Estimates from a network trained on simulations for possibly hypothetical materials:

[ML-r²SCAN] KGaP₂O₇ (P2₁/c): zero-point vibrational energy = 91 meV per atom
[ML-r²SCAN] Ca3Cu2Mg2P4 (P-3m1): predicted derivative of the smallest direct gap with respect to ln V = -0.43 eV
[ML-r²SCAN] SrSnIn (P4/nmm): universal anisotropy = 1.35
[ML-r2SCAN+U] GdZnNO₅ (Pbam): theoretical density = 5.63 g/cc
[ML-r2SCAN+rVV10 shifted to the HSE06 gap] Y₂Zn₂TaN₅ (C2): refractive index at 589 nm = 2.73
[ML-r²SCAN] Mg3Tb2Ge4O14 (C2), (100) surface: occupied surface-state energy referenced to the valence band top = 0.69 eV
[ML-r²SCAN] BaAl₄IrPd₆Pt (R3̄m): atomization energy per atom with SOC = 4.77 eV atom⁻¹
[ML-r2SCAN+rVV10] K2ZnZrSe3S (Pm): Young's modulus E = 53 GPa